Rb3YCl3F3 (#62), interstitial chlorine, at the chemical potential limit most favorable to the defect / ML-r2SCAN with HSE06 band edges (remark: further charges may be stable) / defect formation energy at mid-gap 0.7 eV
Be2B5C5 (#11), carbon–beryllium anti-site defect pair, charge: 0 / ML-r2SCAN / E_f (close antisite pair) 3.4 eV
BaAl4O7 (Pmn21), Li on Ba's site / ML-r2SCAN with HSE06 band edges (remark: further charges may be stable) / charge-state transition level (-1/0) referenced to the VBM 1.7 eV
SrCrO4 (strontium chromate) (#62) / ML-r2SCAN / effective mass of electrons 6 m0
non-crystalline (SiO2)0.85(TiO2)0.15 / ML-HSE06 (remark: a learned potential made the glass) / predicted Eg including tail states 5.3 eV
Ta3Fe8Ga (#156), neutral iron monovacancy, iron chemical potential at its upper limit / ML-r2SCAN / E_f 1.8 eV
CuScSn10O22(001) (#12) / ML-r2SCAN / energy of hydrogen adsorption with the regularized-restored SCAN (r²SCAN) functional -0.7 eV
bilayer NiI2O8 / ML-r2SCAN+rVV10 (remark: this method failed a lab check) / work of separation W_sep 0.50 J/m²
ZnGaAl6 (#23) / ML-r2SCAN / room-temperature resistivity 5 uOhm cm
rhombohedral Ca2AsI(10-14)/post-perovskite CaPtO3(110) stack / ML-r2SCAN+rVV10 with HSE06 band edges / valence band offset Ev(Ca2AsI) − Ev(CaPtO3) 0.8 eV
Ba2AlGeN (#6), at a temperature of 300 K / ML-r2SCAN+rVV10 / κ_lat without phonon-isotope scattering 2.9 W/m-K
TlCeBr4 (#84) / ML-HSE06 / predicted band gap Eg 4.1 eV
monoclinic MgV2O6(10-1)/cubic K2PtCl6(110) stack / ML-r2SCAN+rVV10 with HSE06 band edges / valence band offset Ev(MgV2O6) − Ev(K2PtCl6) -0.5 eV
YbMnFeB6 (#12) / ML-r2SCAN / rigidity modulus 195 GPa
non-crystalline Co60B30Si10 / ML-r2SCAN (remark: a learned potential made the glass; the modulus is about 15% above a fully relaxed glass's) / Young's modulus 211 GPa
Ac2WO6 (#15) / ML-r2SCAN / effective mass of electrons 6 m0
Ba3Ni2O5 (#5) / ML-r2SCAN+U and HSE06 / ε∞ 4.3
SmMgON (#29) / ML-r2SCAN / ε(0) 17
GaCr3N2(023) (#63) / ML-r2SCAN / γ_surf 1.6 J/m²
Rh6Zn5As (#160) / ML-r2SCAN / bare plasma frequency ωpl 4.6 eV
Hf3Sb deposited on a-HfO2, with 7 interfacial O atoms per nm² / ML-r2SCAN (remark: a learned potential made the glass) / work of adhesion Wad for rigid separation 3.5 J/m²
Cd4Te3S (P-4m2) / ML-r2SCAN+rVV10 / rigidity modulus 14 GPa
tetragonal Na2HgO2(001)/tetragonal AgInS2(101) stack / ML-r2SCAN+rVV10 with HSE06 band edges / valence band offset Ev(Na2HgO2) − Ev(AgInS2) 0.2 eV
c-BN(110)/tetragonal CaO2(001) stack / ML-r2SCAN+rVV10 with HSE06 band edges / valence band offset Ev(BN) − Ev(CaO2) -1.2 eV
Rb4Na4Ho(310) (#87) / ML-r2SCAN / E_vac − EF 2.2 eV
non-crystalline B0.57Al0.43O1.265N0.156 / ML-r2SCAN (remark: a learned potential made the glass) / low-frequency dielectric constant 5.8
BaAcAlO4 (#19) / ML-r2SCAN / ε∞ 3.8
Mg3ZrAg4(001) (#123) / ML-r2SCAN / E_vac − EF 3.7 eV
non-crystalline H48N22C18Si12 (2.273 g/cc) / ML-r2SCAN+rVV10 (remark: a learned potential made the glass) / energy of formation ΔEf -0.4 eV/atom
ZrTeO4 (#4) / ML-r2SCAN+U / average linear thermal expansivity at T = 300 K 9 ×10⁻⁶ K⁻¹
Gd contact to Cd2SeTe(110) / ML-r2SCAN / interface energy E_int -2.9 J/m²
SnBr4 (stannic bromide) (#14), selenium-on-bromine substitution / an ML model of the study of a defect (r2SCAN+rVV10, against HSE06's band edges) (remark: further charges may be stable) / defect formation enthalpy at mid-gap EF under the growth conditions most favourable to the defect 1.3 eV